## Mg5Sc4In5Cu3Ru3 in Pmmm
ML-DFT-r2SCAN results
resistivity at 300 K: 34.5 μΩ cm